These calculated values have been blurred a little, so none is exact

According to approximate HSE06, the (Zr_Hf + Sc_Hf) complex in o-hafnium oxide (Pca21, No. 29) has a transition level above valence band (+1/0) of 0.14 eV.
According to approximate HSE06, La interstitial migration in SrTiO3 (strontium titanate) (I4/mcm, No. 140) (tetragonal, q=+3) (remark: In r2SCAN a form with the displaced host atom further from the guest, or the host further rearranged, lies up to 0.8 eV below the lowest compact form) has a migration barrier (in all three dimensions) of 1.62 eV.
At the approximate HSE06 level, Li on Al's site next to Si on Al's site in wurtzite AlN (P63mc) shows a binding energy (positive if they attract) (Li_Al(-1) + Si_Al(+1) → Li_Al–Si_Al(0)) of 0.92 eV.
According to approximate HSE06, Mg on Si's site next to Ti on Si's site in β-Si3N4 (P63/m) has a binding energy (positive if they attract) (Mg_Si(-2) + Ti_Si(0) → Mg_Si–Ti_Si(-2)) of 0.25 eV.
According to approximate HSE06, diffusion of Si-site Ge via Si vacancies in SiC (silicon carbide) (P63mc, No. 186) (4H, q=-2, unpaired electrons: 2) has a migration barrier (within the (0 0 1) plane) of 2.91 eV.
At the approximate HSE06 level, the (H_i + Cl_O) complex in cuprite (cuprous oxide) shows a binding energy (positive if they attract) (between neutral defects) of 1.19 eV.
At the approximate r²SCAN level, diffusion of Ta-site In via Ta vacancies in TaN (tantalum nitride) (P-6m2, No. 187) (WC-type) shows a migration barrier (within the (0 0 1) plane) of 3.97 eV.
According to approximate HSE06, the (Vac_O + Sb_Ge) complex in rutile germanium dioxide has a binding energy (positive if they attract) (Sb_Ge(+1) + v_O(0) → Sb_Ge–v_O(+1)) of 1.86 eV.
At the approximate r²SCAN level, Mo migration by the interstitial mechanism in InP (F-43m) (zinc-blende, charge +1, unpaired electrons: 5) (remark: The test that the top is a first-order saddle didn't settle) shows a migration barrier (in all three dimensions) of 0.53 eV.
At the approximate HSE06 level, the (C_N + As_N) complex in GaN (gallium nitride) shows a binding energy (positive if they attract) (As_N(0) + C_N(-1) → As_N–C_N(-1)) of -0.47 eV.
At the approximate HSE06 level, the (Vac_B + Mg_B) complex in c-boron nitride (remark: Mg_B–v_B can rearrange into a lower defect) shows a binding energy (positive if they attract) (Mg_B(-1) + v_B(0) → Mg_B–v_B(-1)) of 0.39 eV.
At the approximate HSE06 level, Re on Mo's site next to Se on S's site in 2H-MoS2 (P63/mmc) shows a transition level above valence band (0/-1) of 1.25 eV.